Crystal  Space group  System  Theory  Remark  Result
LuTa/amorphous Al₂O₃, with 7 O/nm² at the interface  -  -  ML-r2SCAN  a learned potential made the glass; this method failed a lab check  EWF 3.19 eV
FeBr₃ bilayer  -  -  ML-r²SCAN+rVV10  this method failed a lab check  work of adhesion (Wad) 0.202 J/m²
rock salt-type ZrC(001) covered by Li(110)  -  -  ML-r²SCAN+rVV10  this method failed a lab check  separation work 1.63 J/m²
non-crystalline Hf₀.₅₁Sb₀.₂₄Te₀.₂₅  -  -  ML-r²SCAN with HSE06's shift  a learned potential made the glass; this method failed a lab check  estimated Tauc optical gap 2.02 eV
C2/m TaAs₂(10-1)/P-3m1 MgAl₂C₂(0001) interface  -  -  ML-r²SCAN+rVV10  this method failed a lab check  ideal work of separation (W_sep) 0.86 J/m²
Zn3Fe on amorphous Al2O3 with 2 O/nm² between them  -  -  ML-r2SCAN  a learned potential made the glass; this method failed a lab check  EWF 4.32 eV
Sr₃Zn₁₀Fe₂CoCu₆  Pm-3m  -  ML-r2SCAN  -  estimated energy gap 0.00 eV
amorphous As57La29Sc14 oxide  -  -  an ML model of a learned potential  -  density ρ 4.60 g cm⁻³
HfZn2 on diamond(111)  -  -  ML-r2SCAN  -  interface energy per unit area 2.66 J/m²
ML antimonene contacted by Bi(0001)  -  -  ML-r²SCAN+rVV10 with HSE06 band edges  this method failed a lab check  Schottky barrier Φn 0.56 eV
GdHfB2  R-3m  (10-14) surface  ML-r2SCAN  -  surface energy 1.54 J/m²
β-AlGaO₃/β-AlIn₀.₅Ga₀.₅O₃ interface on a (−201) β-Al₁.₅Ga₀.₅O₃ substrate  -  -  an ML model of a dielectric-dependent hybrid with spin–orbit coupling  this method failed a lab check  valence band offset of β-AlGaO₃ with respect to β-AlIn₀.₅Ga₀.₅O₃ -0.53 eV